Estimates, from a fitted model

For each compound: ML-estimated refractive index; ML-estimated high-frequency dielectric constant
CaMgGeO₄ | 1.7 2.9
CaYbSi₄B₂N₉ | 2.0 4.1
FeCr₂O₃.₈₆Cl₀.₁₄ | 2.3 4.9
LiSiPO | 2.3 5.1
Zn2FeMoO6 | 2.2 4.8
CaSn(ScO₃)₂ | 2.0 3.9
Sr2MgP2(H2O5)2 | 1.6 2.7
Na2Mg2S3O12 | 1.5 2.4
Na₂Ni₂(CrO₄)₃ | 2.0 4.0
Pd(BrO₃)₂ | 2.0 4.1
Sc₀.₇Co₂.₃BiO₆ | 2.6 6.3
H₈PtN₂Cl₄ | 1.8 3.1
Li₃SiF₇ | 1.3 1.8
Na2Mg(SiO3)2 | 1.5 2.3
AlSClO₄ | 1.6 2.6
Mn3Bi2S6 | 3.2 10